Within ML-DFT-r2SCAN, Rb2NaF6 (Fm-3m, #225) is found to have a total (electronic + ionic) dielectric constant of 6.36.